Estimated by a model fitted to DFT

Formula; Functional; Remark; W_sep [J/m²]
Ti5Te4 (110)/MgS (100) junction; ML-predicted r2SCAN+rVV10; this method failed a lab check: work of separation; 0.48
Sr (001)/BiOCl (001) (matlockite structure); ML-predicted r2SCAN+rVV10; this method failed a lab check: a work of adhesion's change between two substrates; 0.82
Ti2AlC (0001)/LaSb (100) junction; ML-predicted r2SCAN+rVV10; -; 2.32
PdCoO2 (01-12)/Pb (100) junction; ML-predicted r2SCAN+rVV10; -; 1.3